ML-r2SCAN gives the (110) surface of ZnO (space group F-43m) (from the bulk band edges) an ionization energy of 6.15 eV.
ML-r²SCAN with HSE06 band edges gives interstitial F in ZnSnF6 (space group R-3) (in the growth that favours it most) (remark: further charges may be stable) a formation energy with Fermi level in mid gap of 1.62 eV.
an ML model of a dielectric-dependent hybrid+SOC predicts that the Sr₀.₅Ca₀.₅Zr₀.₇₅Hf₀.₂₅O₃/BiScO₃ heterojunction, coherently strained to (001)-oriented CaHf₀.₅Ti₀.₅O₃ (remark: this method failed a lab check) has a hole barrier from the first layer into the second of -1.45 eV.
ML-r²SCAN+rVV10 with HSE06 band edges gives the trigonal Te (101̄0)/hexagonal K₃As (0001) interface, coincidence cell 2 a valence offset (film less substrate) of 0.14 eV.
ML-r²SCAN+rVV10 with HSE06 band edges predicts that P-4m2 AlInP2(001) [zincblende (100)] on Fdd2 Ag2O3(010) has a valence offset (film less substrate) of 0.81 eV.
ML-r2SCAN predicts that the Ba₅SrZn₂Si₄O₁₆ (001) surface (space group #3) has a surface energy of 0.88 J/m².
ML-PBEsol+SOC predicts that Ni₄CuGa₃ intermetallic (space group #65) has a phonon-limited resistivity at 300 K of 9.8 μΩ cm.
ML-r2SCAN gives Pd₂As on a GaAs (001) substrate an interface energy of 0.67 J/m².
ML-r2SCAN gives Fe5Cr7Se8 (space group Pm) a shear modulus of 18.7 GPa.
ML-r²SCAN+rVV10 predicts that ordered Cr₂Se₁.₅S₁.₅ (space group #36) has a bulk modulus of 74 GPa.
an ML model of a dielectric-dependent hybrid+SOC gives the KNbO₃/KTaₓNb₁₋ₓO₃ (x = 0.75) heterojunction, coherently strained to (001)-oriented NdScO₃ (remark: this method failed a lab check) a hole barrier from the first layer into the second of 0.16 eV.
ML-r²SCAN+rVV10 gives orthorhombic PtSi (100) on an orthorhombic Sr₂Sn (100) substrate (remark: this method failed a lab check) a work of separation of 2.00 J/m².
ML-r²SCAN with HSE06's shift gives non-crystalline silicon zirconium hafnium oxynitride (Si₀.₆₁Zr₀.₂Hf₀.₁₉O₀.₈N₀.₈) (remark: a learned potential made the glass; this method failed a lab check) a predicted Tauc gap of 3.68 eV.
ML-r2SCAN predicts that the yttrium zirconium carbide YZr₄C₅ (space group #71) has a bulk modulus of 206 GPa.
ML-r2SCAN predicts that MoRhAl intermetallic (space group #141) has a bulk modulus of 227 GPa.
ML-r2SCAN gives the (311) face of cesium magnesium niobium oxide CsMgNbO₄ (space group #216) a surface energy of 0.74 J/m².
ML-r²SCAN+rVV10 gives tetragonal CoSn₂ (110) on a hexagonal La₁₀Si₈O₃ (101̄0) substrate, coincidence cell 2 (remark: this method failed a lab check) a work of separation of 1.90 J/m².
ML-r2SCAN gives a dilute solid solution of manganese in gold (space group #225) a heat of solution from its element of -0.88 eV.
ML-r²SCAN+rVV10 predicts that cubic VN (100) on an orthorhombic Ag₂SO₄ (111) substrate (remark: this method failed a lab check) has a work of separation of 1.15 J/m².
ML-r²SCAN+rVV10 with HSE06 band edges predicts that Fm-3m YSb(100) on Pm-3m RbGeI3(110) (remark: this method failed a lab check) has an electron barrier of 0.14 eV.
ML-HSE06+SOC gives the CdS/MgSe heterojunction, coherently strained to (110)-oriented GaSb (remark: this method failed a lab check) an electron barrier from the first layer into the second of 1.16 eV.
ML-HSE06+SOC gives In0.4375Al0.5625As/In0.9375Ga0.0625As0.125P0.875 on InP(001) (remark: this method failed a lab check) an electron barrier from the first layer into the second of -0.37 eV.
ML-r²SCAN with HSE06's shift predicts that non-crystalline phosphorus tantalum oxide (Ta/(P+Ta) = 0.22) (remark: a learned potential made the glass; this method failed a lab check) has a predicted Tauc gap of 5.04 eV.
ML-HSE06 gives SeIn₂S₄ (space group #126) an electronic permittivity of 6.35.
ML-r2SCAN predicts that the (100) surface of SrPt4As12 (space group Im-3) has an adsorption energy of O by r2SCAN of 0.33 eV.
ML-r²SCAN+rVV10 with HSE06 band edges predicts that the zircon-type HfSiO₄ (101)/cubic Cu₃VS₄ (110) interface has a valence offset (film less substrate) of -2.39 eV.
ML-r2SCAN gives the dysprosium niobium carbide DyNbC₂ (space group #166) a bulk modulus of 216 GPa.
ML-r²SCAN+rVV10 predicts that amorphous As21Ge12Se63S4 (remark: a learned potential made the glass) has a Young's modulus of 14.0 GPa.
an ML model of a dielectric-dependent hybrid+SOC predicts that the KₓNa₁₋ₓNbO₃ (x = 0.5)/SrHfₓGe₁₋ₓO₃ (x = 0.5) heterojunction, coherently strained to (001)-oriented BaTiO₃ (remark: this method failed a lab check) has a hole barrier from the first layer into the second of 0.46 eV.
ML-HSE06 predicts that the gallium tungsten nitride GaWN₂ (space group #62) has a predicted band gap of 0.00 eV.
ML-HSE06+SOC gives the Zn₀.₁₈₇₅Mg₀.₈₁₂₅Se₀.₆₂₅Te₀.₃₇₅/In₀.₆₂₅Al₀.₃₇₅As₀.₈₁₂₅Sb₀.₁₈₇₅ heterojunction, coherently strained to (001)-oriented In₀.₃₁₂₅Al₀.₆₈₇₅As₀.₄₃₇₅Sb₀.₅₆₂₅ (remark: this method failed a lab check) an electron barrier from the first layer into the second of -0.78 eV.
ML-r²SCAN+rVV10 predicts that Nb (110) on top of wolframite-type MgWO₄ (010) (remark: this method failed a lab check) has a work of separation of 1.48 J/m².